## Mg(0001) grown on CaIr2P2(0001)
ML-r²SCAN+rVV10 results
remark: this method failed a lab check
work of separation: 1.96 J/m²

## R-3c PrAlO3(01-12) on Cmmm Nb5B6(010)
ML-r²SCAN+rVV10 results
remark: this method failed a lab check
work of separation: 2.54 J/m²

## Fm-3m KCl(100) on P21/c La2SiO5(010)
ML-r²SCAN+rVV10 results
remark: this method failed a lab check
work of separation: 0.49 J/m²

## P63/mmc Ti2AlN(0001) on Pm-3m SrTiO3(100)
ML-r²SCAN+rVV10 results
remark: this method failed a lab check
work of separation: 3.12 J/m²

## TiSi2(021) (Cmcm) grown on BaO2H2(001)
ML-r²SCAN+rVV10 results
remark: this method failed a lab check
work of separation: 0.79 J/m²

## Au(111) grown on ZnSe2(110), coincidence cell 4
ML-r²SCAN+rVV10 results
remark: this method failed a lab check
work of separation: 0.96 J/m²

## Bi4Ge3O12(100) grown on CdBr2(0001) [4H polytype]
ML-r²SCAN+rVV10 results
remark: this method failed a lab check
work of separation: 0.14 J/m²

## P63/mmc VP(10-10) on P42/mnm TiO2(100)
ML-r²SCAN+rVV10 results
remark: this method failed a lab check
work of separation: 0.83 J/m²

## NiB(111) grown on InN(10-10)
ML-r²SCAN+rVV10 results
remark: this method failed a lab check
work of separation: 2.43 J/m²

## InSe(0001) (P63/mmc) grown on RuO2(110)
ML-r²SCAN+rVV10 results
remark: this method failed a lab check
work of separation: 0.38 J/m²

## TiGa3(112) grown on CoGe2(201)
ML-r²SCAN+rVV10 results
remark: this method failed a lab check
work of separation: 2.51 J/m²

## Fm-3m BaF2(110) on P-43n Ag3PO4(110)
ML-r²SCAN+rVV10 results
remark: this method failed a lab check
work of separation: 0.76 J/m²

## As2Se3(010) grown on Y2SiO5(10-1)
ML-r²SCAN+rVV10 results
remark: this method failed a lab check
work of separation: 0.41 J/m²

## R-3m Sr3P2O8(01-15) on Fm-3m Cu(111)
ML-r²SCAN+rVV10 results
remark: this method failed a lab check
work of separation: 0.98 J/m²

## Fd-3m HfW2(100) on Fm-3m Ag(111)
ML-r²SCAN+rVV10 results
remark: this method failed a lab check
work of separation: 3.13 J/m²

## YGe3(021) grown on Ta2N(0001)
ML-r²SCAN+rVV10 results
remark: this method failed a lab check
work of separation: 3.72 J/m²

## NdSe2(100) grown on CaS(100)
ML-r²SCAN+rVV10 results
remark: this method failed a lab check
work of separation: 0.55 J/m²

## TiAlN2(001) [rock salt (100)] grown on trigonal SiO2(10-11), coincidence cell 2
ML-r²SCAN+rVV10 results
remark: this method failed a lab check
work of separation: 2.69 J/m²

## Ta2O5(111) grown on RbLaO2(0001)
ML-r²SCAN+rVV10 results
remark: this method failed a lab check
work of separation: 0.38 J/m²

## Ir(100) grown on CrB(010), coincidence cell 3
ML-r²SCAN+rVV10 results
remark: this method failed a lab check
work of separation: 6.20 J/m²

## BeSe(110) grown on MgPSe3(0001)
ML-r²SCAN+rVV10 results
remark: this method failed a lab check
work of separation: 0.22 J/m²

## R-3m CdCN2(01-12) on I-42d MgGeP2(110)
ML-r²SCAN+rVV10 results
remark: this method failed a lab check
work of separation: 0.90 J/m²

## Cu2ZnSiTe4(001) grown on CuInTe2(001), coincidence cell 3
ML-r²SCAN+rVV10 results
remark: this method failed a lab check
work of separation: 0.61 J/m²

## Y2GeO5(110) grown on TiAl(101)
ML-r²SCAN+rVV10 results
remark: this method failed a lab check
work of separation: 1.95 J/m²

## P-62m SrP(10-10) on F-43m ZnS(110)
ML-r²SCAN+rVV10 results
remark: this method failed a lab check
work of separation: 1.05 J/m²

## Fm-3m PbF2(111) on Pbca ZnSb(100)
ML-r²SCAN+rVV10 results
remark: this method failed a lab check
work of separation: 0.42 J/m²

## Ti2GaC(0001) grown on Cd(0001)
ML-r²SCAN+rVV10 results
remark: this method failed a lab check
work of separation: 2.92 J/m²

## SrV2O6(100) grown on CaMg2As2(0001)
ML-r²SCAN+rVV10 results
remark: this method failed a lab check
work of separation: 0.68 J/m²

## Ti5Si4(001) grown on Bi4Se3(0001)
ML-r²SCAN+rVV10 results
remark: this method failed a lab check
work of separation: 1.94 J/m²

## P4/mmm TiAlN2(001) [rock salt (100)] on Pm-3m Po(110)
ML-r²SCAN+rVV10 results
remark: this method failed a lab check
work of separation: 1.46 J/m²

## Na(100) grown on GdTaO4(11-1)
ML-r²SCAN+rVV10 results
remark: this method failed a lab check
work of separation: 0.48 J/m²

## NbSe2(0001) grown on MgAu(110)
ML-r²SCAN+rVV10 results
remark: this method failed a lab check
work of separation: 1.14 J/m²